Rough figures, taken from calculations and perturbed at random.

Approximate PBE0 predicts the transition level above valence band (+7/+5) for C on the O site paired with Ge on the In site (C(O)–Ge(In)) in bixbyite indium(III) oxide (Ia-3) (remark: the host may rearrange around C_O–Ge_In(+7); C_O–Ge_In(+7) may not be converged; the host may rearrange around C_O–Ge_In(+5); C_O–Ge_In(+5) may not be converged) to be about 1.1 eV.
The transition level above valence band (+1/-1) for C on O's site next to Sn on Ga's site in beta-Ga2O3 (C2/m), according to approximate r²SCAN, is 2.47 eV.
Here the transition level above valence band (+2/-2) for N on Se's site next to N on Se's site in zinc-blende ZnSe (F-43m) (remark: the host may rearrange around N_Se–N_Se(+2)) is given by approximate HSE06 as 0.9 eV.
System: Al on Zr's site next to Si on Zr's site in monoclinic ZrO2 (P21/c); functional: approximate PBE0; transition level above valence band (0/-1): about 1.62 eV.
Method: approximate PBE0; property: transition level above valence band (0/-1); structure: C on N's site next to Ge on Si's site in beta-Si3N4 (P63/m); value: about 2.1 eV.
Turning to C on the O site paired with La on the Zr site (C(O)–La(Zr)) in ordered Hf0.5Zr0.5O2 (Pc, an ordered alloy), the approximate HSE06 transition level above valence band (0/-1) amounts to about 3.73 eV.
Entry for P on Si's site next to P on Si's site in ZrSiO4 (I41/amd): approximate r²SCAN transition level above valence band (0/-2) = about 4.81 eV.
Evaluating the transition level above valence band (+4/+3) for C on the O site paired with Cu in an interstitial position (C(O)–Cu(i)) in alpha-aluminum oxide (remark: C_O–Cu_i(+4) may not be converged; the host may rearrange around C_O–Cu_i(+3); a level of C_O–Cu_i may be missing) with approximate PBE0 gives about 1.74 eV.
Method: approximate r²SCAN; property: transition level above valence band (-1/-2); structure: N on the B site paired with H in an interstitial position (N(B)–H(i)) in h-boron nitride (remark: the host may rearrange around N_B–H_i(-1)); value: about 4.03 eV.
If you need the transition level above valence band (0/-1) for Be on the B site paired with C on the B site (Be(B)–C(B)) in h-boron nitride (P63/mmc), approximate r²SCAN gives 4.13 eV.
For Ga on the In site paired with an In vacancy defect (Ga(In)–Vac(In)) in bixbyite indium(III) oxide (Ia-3), approximate PBE0 gives the transition level above valence band (0/-1) as about 2.44 eV.
For the transition level above valence band (+2/+1) for Ge on the Al site paired with a N self-interstitial (Ge(Al)–N(i)) in 2H-aluminum nitride, the approximate HSE06 value is 1.43 eV.
The approximate HSE06 value of the transition level above valence band (-2/-3) for C on O's site next to Ti on Zr's site in monoclinic ZrO2 (P21/c) (remark: some electrons of C_O–Ti_Zr(-3) may be the host's own) is about 5.03 eV.
